Rough figures, taken from calculations and perturbed at random

Calculations on interstitial manganese (Mn_i) diffusion in corundum aluminum(III) oxide (1+ charge state) with approximate HSE06 (remark: At the highest saddle the closed shell isn't the lowest electronic state; If the spin changes on the way, to 4 unpaired electrons, the barrier in r2SCAN could be as low as 2.69 eV; If the spin changes on the way, to 4 unpaired electrons, the barrier in HSE06 could be as low as 2.47 eV; If the spin changes on the way, to 2 unpaired electrons, the barrier in r2SCAN in the smaller cell could be as low as 3.43 eV) yield an Em in the (0 0 1) plane of 4.34 eV. With approximate HSE06, we obtain for a substitutional scandium impurity at the hafnium site paired with a substitutional tantalum impurity at the hafnium site in hafnium zirconate [Pc, #7] (an ordered alloy) a binding energy of the complex for (Sc_Hf-Ta_Hf) (q = 0) from Sc_Hf (q = -1) + Ta_Hf (q = +1) (energy cost of separating the pair) of -0.12 eV. Calculations on a substitutional silicon impurity at the arsenic site paired with the gallium vacancy in gallium monoarsenide with approximate HSE06 (remark: Si_As–v_Ga(0) can rearrange into a lower defect; Si_As–v_Ga can rearrange into a lower defect; v_Ga can rearrange into a lower defect) yield a binding energy of the complex for neutral defects (energy cost of separating the pair) of 1.2 eV. With approximate r²SCAN, we obtain for interstitial gold (Au_i) diffusion in bixbyite diindium trioxide (3+ charge state) an Em (3D) of 2.11 eV. With approximate HSE06, we obtain for a substitutional calcium impurity at the lanthanum site paired with a substitutional hafnium impurity at the aluminum site in rhombohedral lanthanum aluminium oxide [R-3c, #167] a binding energy of the complex for (Ca_La-Hf_Al) (q = +1) from Ca_La (q = 0) + Hf_Al (q = +1) (energy cost of separating the pair) of -0.53 eV. Calculations on a substitutional indium impurity at the hafnium site paired with a substitutional indium impurity at the hafnium site in monoclinic hafnium(IV) oxide with approximate HSE06 yield a binding energy of the complex for Fermi energy at mid-gap (energy cost of separating the pair) of 0.06 eV. Calculations on a boron-on-nitrogen antisite paired with a substitutional beryllium impurity at the boron site in h-boron nitride [P6_3/mmc, #194] with approximate HSE06 yield a binding energy of the complex for neutral defects (energy cost of separating the pair) of 2.13 eV. Calculations on F on O's site next to interstitial H in cubic Sc2O3 [Ia-3] with approximate HSE06 yield a (-1/-2) double acceptor level below the conduction band of -0.03 eV. With approximate HSE06, we obtain for C on N's site next to a vacancy of N in beta-Si3N4 [P63/m] a (+2/0) transition level above the valence band of 0.97 eV. Calculations on migration of the Si_Al–V_Al pair in aluminium with approximate r²SCAN yield an Em (3D) of 0.23 eV. With approximate HSE06, we obtain for a substitutional tin impurity at the silicon site in α-quartz silicon(IV) oxide an acceptor ionization energy (0/-1) of 5.83 eV. With approximate HSE06, we obtain for C on N's site next to In on Ga's site in wurtzite GaN [P63mc] a binding energy of the complex for (C_N-In_Ga) (q = -1) from C_N (q = -1) + In_Ga (q = 0) (energy cost of separating the pair) of -0.3 eV. Calculations on Cd migration by the vacancy mechanism in ZnO [P63mc] (wurtzite, on Zn's site, paired with a vacancy of Zn, charge -2) with approximate r²SCAN yield an Em (3D) of 0.82 eV. With approximate HSE06, we obtain for a substitutional titanium impurity at the magnesium site paired with interstitial hydrogen in magnesium monoxide a binding energy of the complex for (Ti_Mg-H_i) (q = +1) from Ti_Mg (q = 0) + H_i (q = +1) (energy cost of separating the pair) of 0.89 eV. With approximate HSE06, we obtain for Hf on In's site next to interstitial O in InGaZnO4 [P2/m] (an ordered alloy) a binding energy of the complex for (Hf_In-O_i) (q = +1) from Hf_In (q = +1) + O_i (q = 0) (energy cost of separating the pair) of 0.39 eV. With approximate HSE06, we obtain for interstitial tantalum (Ta_i) diffusion in α-quartz germanium(IV) oxide (2+ charge state, unpaired electrons: 1) (remark: In r2SCAN a form with the displaced host atom further from the guest, or the host further rearranged, lies up to 0.3 eV below the lowest compact form) an Em along [0 0 1] of 0.74 eV.